Compound	Symmetry	Method	589 nm birefringence
CrY$_{2}$O$_{5}$	Pnma	ML-r²SCAN+U shifted to the HSE06 gap	0.06
C$_{13}$H$_{14}$O$_{4}$	P$\bar{1}$	ML-r²SCAN+rVV10 shifted to the HSE06 gap	0.4
ordered CsGdSe$_{0.5}$S$_{1.5}$	P3m1	ML-r²SCAN+rVV10 shifted to the HSE06 gap	0.09
HgRb$_{2}$SbH	P2$_{1}$/m	ML-r²SCAN+rVV10 shifted to the HSE06 gap	1.7
AuK$_{2}$RbBr$_{6}$	R3	ML-r²SCAN+rVV10 shifted to the HSE06 gap	0.18
MnHSeBr	Pmma	ML-r²SCAN+rVV10 shifted to the HSE06 gap	0.16
Mo$_{6}$Se$_{7}$F$_{5}$	P1	ML-r²SCAN+U shifted to the HSE06 gap	0.8
NpNaK$_{2}$O$_{4}$	P2/m	ML-r²SCAN shifted to the HSE06 gap	0.19